{"formula": "monolayer SnSe on Cr(110)", "xc": "ML-r2SCAN+rVV10", "unrelaxed W_sep [J m-2]": 4.11}
{"formula": "I41/amd ZrSiO4(110) on F-43m CdTe(110)", "xc": "ML-r2SCAN+rVV10 with HSE06 band edges", "valence-band edge of ZrSiO₄ above that of CdTe [eV]": -3.65}
{"formula": "tetragonal B₅Al₂Au", "sg": "P4/mmm, #123", "xc": "ML-r²SCAN", "bulk modulus B_0 [GPa]": 174}
{"formula": "orthorhombic Hf₂B₂O₇", "sg": "Pnma, #62", "case": "hydrogen in an interstitial position (Hᵢ)", "xc": "an ML model of the study of a defect (r2SCAN, against HSE06's band edges)", "remark": "further charges may be stable", "ΔH_f of the defect at E_F = E_VBM + E_g/2 in its most favorable growth limit [eV]": 1.24}
{"formula": "non-crystalline As-S-Te-Ga (33 at.% S, 29 at.% Te and 3 at.% Ga, balance As)", "xc": "an ML model of a learned potential", "density (d) [g/cm³]": 4.26}
{"formula": "cubic Be₄P₆N₁₂S", "sg": "I4̄3m, #217", "case": "substitutional arsenic on the nitrogen site (As_N), in the growth that favours it most", "xc": "ML-r2SCAN with HSE06 band edges", "remark": "further charges may be stable", "ΔH_f (E_F = E_VBM + E_g/2) [eV]": 3.95}
{"formula": "KTaSb2O6", "sg": "Pa-3", "xc": "ML-r²SCAN", "formation energy from the elements [eV/atom]": -2.13}
{"formula": "monoclinic ZnHg₂I₂O₄", "sg": "Pc, #7", "xc": "ML-r2SCAN+rVV10", "estimated E_gap [eV]": 1.43}
{"formula": "tetragonal Y₄Sn₂Bi", "sg": "I4̄2d, #122", "xc": "ML-r²SCAN", "formation energy from the elements [eV/atom]": -0.91}
{"formula": "Pnnm RuP₂(010) on a Pnnm RuAs₂(010) substrate", "xc": "ML-r2SCAN+rVV10", "remark": "this method failed a lab check", "W_sep [J m-2]": 1.96}
{"formula": "NbB(111)/Pt(111) interface", "xc": "ML-r2SCAN+rVV10", "remark": "this method failed a lab check", "W_sep [J m-2]": 4.84}
{"formula": "Ibam SiS2(010) on I-42d CuInSe2(110)", "xc": "ML-r2SCAN+rVV10", "remark": "this method failed a lab check", "W_sep [J m-2]": 0.17}
{"formula": "monoclinic Na₂PbUSe₄", "sg": "P2/m, #10", "xc": "ML-r²SCAN", "conduction-band effective mass [m₀]": 6.4}
{"formula": "tetragonal Pd₈Bi₂As", "sg": "P4/mmm, #123", "xc": "ML-r²SCAN", "shear modulus μ [GPa]": 26.6}
{"formula": "non-crystalline Ge-Se-Ga (30 at.% Se and 14 at.% Ga, balance Ge)", "xc": "ML-r2SCAN with HSE06's shift", "remark": "a learned potential made the glass; this method failed a lab check", "estimated Tauc optical gap [eV]": 0.67}
{"formula": "crystalline Os₃Nb on an a-Al₂O₃ substrate, with 4.5 interfacial O atoms per nm²", "xc": "ML-r²SCAN", "remark": "a learned potential made the glass; this method failed a lab check", "EWF [eV]": 4.94}
{"formula": "ZrVW", "sg": "Imma", "xc": "ML-r²SCAN", "remark": "without LO-TO splitting", "highest phonon wavenumber at q = 0 (without LO–TO splitting) [cm-1]": 310}
{"formula": "BaLi2S2", "sg": "I41/amd", "case": "(100) surface", "xc": "ML-r²SCAN", "γ_surf [J m-2]": 0.47}
{"formula": "orthorhombic RaTm₂Se₄", "sg": "Pnma, #62", "case": "interstitial thulium (Tmᵢ), in the growth that favours it most", "xc": "ML-r2SCAN+rVV10 with HSE06 band edges", "remark": "further charges may be stable", "ΔH_f (E_F = E_VBM + E_g/2) [eV]": 1.16}
{"formula": "orthorhombic CuBSe₂", "sg": "Pna2₁, #33", "case": "substitutional calcium on the copper site (Ca_Cu)", "xc": "ML-HSE06", "remark": "further charges may be stable", "donor level (+/0) above E_v [eV]": 2.10}
{"formula": "orthorhombic Zr₂Cu₂Al₃", "sg": "Cmcm, #63", "xc": "ML-r²SCAN", "plasma frequency ω_p [eV]": 2.74}
{"formula": "tetragonal Ba₂Pd₃InSb₄", "sg": "P4̄m2, #115", "xc": "ML-HSE06", "estimated E_gap [eV]": 0.00}
{"formula": "Fd3̄m C(111) covered by R3̄m KDyS₂(101̄4)", "xc": "ML-r2SCAN+rVV10 with HSE06 band edges", "remark": "4f levels left out", "valence-band edge of KDyS₂ above that of C [eV]": -0.49}
{"formula": "monoclinic Zr₂MoO₆(100) slab", "sg": "P2₁/c, #14", "xc": "ML-r²SCAN", "γ_surf [J m-2]": 1.30}